Surrogate-model predictions

film of hexagonal C(0001) on hexagonal Co(0001) | ML-estimated r2SCAN+rVV10 | work of separation W_sep: 0.8 J m-2
film of HfSi(001) on CuCl(110) | ML-estimated r2SCAN+rVV10 (remark: this method failed a lab check: work of separation) | work of separation W_sep: 1.8 J m-2